Estimates for ideal, clean interfaces

Calculations on fcc Ac(111)/cubic TiIr$_{3}$(110) with estimated r2SCAN+rVV10 yield a work of separation (WoS) of 4.13 J m-2.
With estimated r2SCAN+rVV10, we obtain for zinc-blende AlSb(110)/spinel ZnRh$_{2}$O$_{4}$(110) a work of separation (WoS) of 2.88 J m-2.
With estimated r2SCAN+rVV10, we obtain for V(110) on CeO2(111) (fluorite structure) (remark: this method failed a lab check: a work of adhesion's change between two substrates) an interfacial cleavage energy of 3.47 J m-2.
With estimated r2SCAN+rVV10, we obtain for Fm-3m VN(100) on Cmce LaOS(201) (remark: this method failed a lab check: work of separation) a work of separation (WoS) of 1.05 J m-2.